These calculated values have been blurred a little, so none is exact

diamond cubic silicon, B-Ge pair (B(Si)–Ge(Si)) by approximate hybrid DFT (HSE06) -> binding energy (positive means attraction) for E_F = E_v + E_g/2 -0.11 eV
hafnium silicate [I4_1/amd], B-N pair (B(Si)–N(O)) by approximate hybrid DFT (HSE06) -> binding energy (positive means attraction) for E_F = E_v + E_g/2 -0.53 eV
CuAu-I ordered InGaAs2, Be-vacancy pair (Be(Ga)–V(Ga)), ordered alloy by approximate hybrid DFT (HSE06) (remark: Be_Ga–v_Ga(-1) can rearrange into a lower defect; Be_Ga–v_Ga can rearrange into a lower defect; v_Ga can rearrange into a lower defect) -> binding energy (positive means attraction) for (Be(Ga)-V(Ga)) (q = -1) from Be(Ga) (q = -1) + V(Ga) (q = -1) + h⁺ 0.19 eV
beta-gallium oxide, Ge-Ti pair (Ge(Ga)–Ti(Ga)) by approximate hybrid DFT (HSE06) -> binding energy (positive means attraction) for (Ge(Ga)-Ti(Ga)) (q = +1) from Ge(Ga) (q = +1) + Ti(Ga) (q = 0) -0.02 eV
wurtzite gallium nitride, F-F pair (F(N)–F(N)) by approximate hybrid DFT (HSE06) -> binding energy (positive means attraction) for (F(N)-F(N)) (q = +4) from F(N) (q = +2) + F(N) (q = +2) -1.85 eV
4H-silicon carbide, Be-Mg pair (Be(Si)–Mg(Si)) by approximate hybrid DFT (HSE06) -> binding energy (positive means attraction) for (Be(Si)-Mg(Si)) (q = -1) from Be(Si) (q = -1) + Mg(Si) (q = 0) 0.64 eV
IGZO [P2/m], N-Sn pair (N(O)–Sn(In)), ordered alloy by approximate hybrid DFT (HSE06) -> binding energy (positive means attraction) for neutral pair from neutral constituents 1.58 eV
corundum (alumina), La-Ti pair (La(Al)–Ti(Al)) by approximate hybrid DFT (HSE06) -> binding energy (positive means attraction) for (La(Al)-Ti(Al)) (q = +2) from La(Al) (q = +1) + Ti(Al) (q = +1) -0.19 eV
HZO [Pc], C-C pair (C(O)–C(O)), ordered alloy by approximate hybrid DFT (HSE06) (remark: a level of C_O–C_O may be missing) -> binding energy (positive means attraction) for n-type limit, E_F = E_c -1.11 eV